Output of a DFT surrogate (not first-principles results)

We ran ML-r2SCAN+rVV10 on MgZn2Te2Se in Cmc21 and found that its hole effective mass is 0.77 m_0. We ran ML-r2SCAN, averaged at 300 K, over all directions on MnGa2O4 in Fd-3m, #227 and found that its ⟨m_h*⟩ is 4.5 m_0. We ran ML-r2SCAN+U on K2CoPdO4 in Amm2, #38 and found that its hole effective mass is 6.1 m_0. When K5Cu3O4 in Cmcm is calculated with ML-r2SCAN+U, the hole effective mass is 14.8 m_0. When Rb2LiLa(BO3)2 in Cmmm is calculated with ML-DFT-r2SCAN, the hole effective mass is 2.79 m_0. When Na8Mg2MoWO12 in P-1 is calculated with ML-r2SCAN+rVV10, the hole effective mass is 10.0 m_0. When Rb2BiMoO4(PO4) in Ibca, #73 is calculated with ML-DFT-r2SCAN, the hole effective mass is 2.63 m_0. When Rb2Bi12TeMo3W6O48 in P3m1, #156 is calculated with ML-DFT-r2SCAN, the hole effective mass is 6.9 m_0. When Ba2Nb2O7 in Cmc21, #36 is calculated with ML-DFT-r2SCAN, the hole effective mass is 3.8 m_0. When FrRb6CeTe7Au3 in C2/c is calculated with ML-r2SCAN+rVV10, averaged at 300 K, the ⟨m_h*⟩ is 2.16 m_0. We ran ML-r2SCAN+rVV10 on Li2RbScCl6 in R-3 and found that its hole effective mass is 3.9 m_0. We ran ML-r2SCAN+rVV10 on Na2SrTl2AgHg2Cl11 in P-4m2, #115 and found that its hole effective mass is 1.68 m_0. When MgSnVF6 in P-31c, #163 is calculated with ML-r2SCAN+U, the hole effective mass is 26.3 m_0. When KMn3O6 in P42/nmc, #137 is calculated with ML-r2SCAN+U, the hole effective mass is 5.6 m_0. We ran ML-DFT-r2SCAN on GdYH2O2 in Pmc21, #26 and found that its hole effective mass is 1.25 m_0. We ran ML-r2SCAN+rVV10 on C4H17N8O4PAl2 in P-1, #2 and found that its hole effective mass is 11.3 m_0. We ran ML-r2SCAN+U on Zn2Fe3NiB3O12 in P1, #1 and found that its hole effective mass is 5.3 m_0. When Ra2Mg7H18 in P-1, #2 is calculated with ML-DFT-r2SCAN, the hole effective mass is 1.78 m_0. When AcTm3S6 in P21/m is calculated with ML-DFT-r2SCAN, the hole effective mass is 0.77 m_0. We ran ML-r2SCAN+rVV10 on Fr3In4P3Se3 in P63/mmc, #194 and found that its hole effective mass is 0.88 m_0. We ran ML-r2SCAN+rVV10 on NbOBr3 in P-421m and found that its hole effective mass is 3.03 m_0. We ran ML-r2SCAN+rVV10 on Cd2SrMgSb2O in C2/m, #12 and found that its hole effective mass is 0.33 m_0. We ran ML-r2SCAN+rVV10 on Sr3PN in Pmc21, #26 and found that its hole effective mass is 0.98 m_0. We ran ML-r2SCAN+rVV10 on PdICl3 in C2/c and found that its hole effective mass is 2.26 m_0. When Zn2HfMoO6 in P21/m, #11 is calculated with ML-r2SCAN+U, the hole effective mass is 3.6 m_0. We ran ML-DFT-r2SCAN on Y2Mg3ONSe3Br in P21/m, #11 and found that its hole effective mass is 1.04 m_0. We ran ML-r2SCAN+U on Y4MgHf3O12 in P-1, #2 and found that its hole effective mass is 2.69 m_0. We ran ML-DFT-r2SCAN on Sc3O4I in P4/mmm, #123 and found that its hole effective mass is 0.88 m_0. We ran ML-r2SCAN+rVV10 on Rb3Cd2GeCl9 in R3m, #160 and found that its hole effective mass is 0.94 m_0. We ran ML-r2SCAN+rVV10 on GaZrF7 in P21/c, #14 and found that its hole effective mass is 15.3 m_0. We ran ML-DFT-r2SCAN on Sc2GeO2S3 in Pnma, #62 and found that its hole effective mass is 1.12 m_0. We ran ML-r2SCAN+rVV10 on SrCdSeS in P21, #4 and found that its hole effective mass is 0.93 m_0.